Rough figures, taken from calculations and perturbed at random.

Evaluating the grain boundary segregation energy per defect for the W Σ13(134) GB with interstitial H at site 2 with approximate DFT-r2SCAN gives about -1.26 eV.
The VBO (BaZr0.75Hf0.25O3 − Ba0.5Sr0.5HfO3) that approximate dielectric-dependent hybrid with spin–orbit coupling assigns to a BaZr0.75Hf0.25O3/Ba0.5Sr0.5HfO3 heterostructure, strained to BaZr0.75Hf0.25O3 (001) is 0.2 eV.
According to approximate DFT-HSE06, the E(Ge site, 1st atomic layer of Ge) − E(main interface site) for magnesium occupying the germanium site at the interface of GaAs grown on (110)-oriented germanium (1.46×10¹⁴ per cm²) equals about 0.04 eV.
For the band offset shift (Si0.5Ge0.5 − Si) for C in place of Ge or Si at the interface of Si0.5Ge0.5 on Si(111) (1.95×10¹⁴ per cm²) (remark: the alloy is an ordered stand-in), the approximate DFT-r2SCAN value is about -0.07 eV.
We report the approximate DFT-HSE06 (3+/2+) thermodynamic transition level below the conduction band edge for the F–H complex (F_O–H_i) in α-aluminum(III) oxide (remark: a lower state of F_O–H_i(+3) may be missing) as 8.1 eV.
Applied to Y in Cu at 450 K, approximate DFT-r2SCAN gives the ΔG_seg (bulk → GB) as -1.67 eV.
Our approximate DFT-HSE06 estimate of the (2+/+) thermodynamic transition level above the valence band edge for the Hf–O complex (Hf_Ga–O_i) in monoclinic gallium sesquioxide is about 0.86 eV.
Applied to Sc in place of Al or In at the interface of In0.5Al0.5As on InP(001) (1.43×10¹⁴ per cm²), approximate DFT-HSE06 gives the site energy when replacing aluminum in the interior of In0.5Al0.5As, with the main interface site taken as zero as 0.21 eV.
The approximate r²SCAN+rVV10 with HSE06 band edges result for the CBO (Mo0.25W0.75S2 − ZrSSe) of Mo0.25W0.75S2 on ZrSSe is about 0.70 eV.
The predicted shift in the Schottky barrier for electrons for P for Si in the film (site 1, with 1 Co and 4 Si as neighbours) at a contact of amorphous Co0.50Si0.50 on Si, sample 2, using approximate HSE06 (Ansatz, unrelaxed, k points: 2), is -0.42 eV.
Method: approximate r²SCAN+rVV10 with HSE06 band edges; property: CBO (Ga2AsP − Zr3GeO8); structure: a Ga2AsP(100) [P-4m2] [zincblende (110)]/Zr3GeO8(101) [I-42m] heterostructure; value: -1.41 eV.
The approximate DFT-HSE06 result for the donor ionization energy (+/0) of the C–Mg complex (C_Si–Mg_Si) in β-trisilicon tetranitride (P63/m) (remark: the host may rearrange around C_Si–Mg_Si(+1)) is about 4.81 eV.
The approximate HSE06 with spin–orbit coupling value of the segregation energy E_seg from the bulk for In for Si in plane 2 (site 4, with 1 Ti and 4 Si as neighbours) at a contact of amorphous Ti0.50Si0.50 on Si, sample 4 is about -1.05 eV.
The metastable (2+/+) thermodynamic transition level above the valence band edge that approximate DFT-r2SCAN assigns to Sc on Ga's site next to interstitial Ga in wurtzite GaN (P63mc) (remark: Sc_Ga–Ga_i(+1) has rearranged away from the named sites) is about 2.44 eV.
In the case of diffusion of interstitial Au in rhombohedral lithium metatantalate (triply positive), the Em (3D) from approximate DFT-HSE06 is 2.30 eV.
For a system consisting of the Li–vacancy complex (Li_Mg–V_Mg) in magnesium monoxide (Fm-3m), the approximate DFT-HSE06 E_bind (neutral pair from neutral constituents, positive = bound) is 1.1 eV.
If you need the E_bind (neutral pair from neutral constituents, positive = bound) for the vacancy–vacancy complex (V_S–V_S) in 2H-tungsten(IV) sulfide (P63/mmc), approximate DFT-HSE06 gives 0.62 eV.
If you need the E_bind ((Na_Ca-Y_Ca)⁰ from Na_Ca⁻ + Y_Ca⁺, positive = bound) for the Na–Y complex (Na_Ca–Y_Ca) in calcium difluoride (Fm-3m), approximate DFT-HSE06 gives 0.74 eV.
